- TiMn2Al2ZnAgPt (space group Cmme): ML-r2SCAN meta-GGA maximum local spin magnetic moment μ_spin within a sphere 3.71 μB
- orthorhombic Sn3PdV12 (space group Pmmm, #47): ML-r2SCAN meta-GGA maximum local spin magnetic moment μ_spin within a sphere 1.31 μB
- triclinic V4MnO12 (space group P1, #1): ML-r²SCAN+U maximum local spin magnetic moment μ_spin within a sphere 2.53 μB
- NbMnGa5 (space group P4/mmm): ML-r2SCAN meta-GGA maximum local spin magnetic moment μ_spin within a sphere 2.74 μB
- tetragonal CoCaI4 (space group I4/mcm, #140): ML-r²SCAN+U maximum local spin magnetic moment μ_spin within a sphere 2.65 μB
- hexagonal VTi6N2 (space group P-62m, #189): ML-r2SCAN meta-GGA maximum local spin magnetic moment μ_spin within a sphere 0.86 μB
- orthorhombic V3O2Br5 (space group Immm, #71): ML-r²SCAN+U maximum local spin magnetic moment μ_spin within a sphere 1.63 μB
- monoclinic Gd4Se3S4 (space group C2/m, #12): ML-r²SCAN+rVV10 maximum local spin magnetic moment μ_spin within a sphere 7.03 μB
- tetragonal Ga5Cu4Y2 (space group I4/mmm, #139): ML-r2SCAN meta-GGA maximum local spin magnetic moment μ_spin within a sphere 0.25 μB
- monoclinic SrCrO5As (space group C2/c, #15): ML-r²SCAN+U maximum local spin magnetic moment μ_spin within a sphere 2.35 μB
- CuMoH6 (space group P-31c): ML-r²SCAN+U maximum local spin magnetic moment μ_spin within a sphere 0.72 μB
- rhombohedral Ga2VGeF8 (space group R3m, #160): ML-r²SCAN+U maximum local spin magnetic moment μ_spin within a sphere 2.25 μB